ML-estimated electron affinity of Fm-3m AuSn$_{0.85}$Ge$_{0.15}$Se$_2$ is 2.79 eV at RT.